Crystal & Space group & Case & Method & Remark & Result \\
\hline
In0.3125Ga0.6875As0.8125Sb0.1875/Al0.75Ga0.25Sb on InP(001) & - & - & ML-HSE06 + spin-orbit coupling & this method failed a lab check & hole barrier from the first layer into the second -0.32 eV \\
W dissolved in Al at 850 K & - & - & ML-DFT-r2SCAN & - & free energy of segregation to grain boundaries -0.35 eV \\
tetragonal ordered Mg$_{0.4}$Hg$_{0.2}$Zn$_{0.4}$S & I$\bar{4}$m2 & T = 300 K & ML-DFT-r2SCAN & - & isotopically pure lattice thermal conductivity 3.7 W/(m K) \\
Zn2TaVO6 & R3 & - & ML-DFT-HSE06 & - & electronic permittivity 4.67 \\
monoclinic As$_{22}$Ga$_{10}$InPPd$_{15}$ & C2 & - & ML-DFT-r2SCAN & - & bulk modulus 102 GPa \\
nickel monoaluminide (110) on top of olivine-structured beryllium aluminate (101) & - & - & ML-r²SCAN+rVV10 & this method failed a lab check & work of separation 1.29 J/m² \\
I dissolved in Mo at 500 K & - & - & ML-DFT-r2SCAN & - & free energy of segregation to grain boundaries -1.76 eV \\
rhombohedral Ag$_2$Cu$_2$Se$_{11}$Y$_4$ & R3m & - & ML-r²SCAN+D4 & - & formation energy -1.10 eV per atom \\
cubic AuMo$_7$Ti$_{24}$(111) surface & Fm$\bar{3}$m & - & ML-DFT-r2SCAN & - & surface energy 2.17 J/m² \\
amorphous Nb57Zr30Hf13 oxide & - & - & ML-r²SCAN+rVV10 & a learned potential made the glass & formation energy -3.18 eV/atom \\
hexagonal PZr & P6$_3$/mmc & - & ML-r²SCAN+rVV10 & - & formation energy -1.57 eV per atom \\
ilmenite-type CaO$_3$Sn & - & magnesium on the calcium site, under the most favorable growth conditions for the defect & ML-r²SCAN with HSE06 band edges & further charges may be stable & formation energy with Fermi level in mid gap 0.47 eV \\
YN & P63/mmc & - & ML-r²SCANh & - & predicted band gap 1.81 eV \\
46Al$_2$O$_3$-27.7TiO$_2$-26.3ZrO$_2$ glass (mol%) & - & - & ML-r²SCAN+rVV10 & a learned potential made the glass & Young's modulus 148 GPa \\
monoclinic Ba$_2$InMn$_6$S$_{11}$Y & P2 & - & an ML model of an optimally tuned hybrid with spin-orbit coupling & - & predicted band gap 2.94 eV \\
Sb2TiO5 & P21 & (001) surface & ML-DFT-r2SCAN & - & ionization energy 5.79 eV \\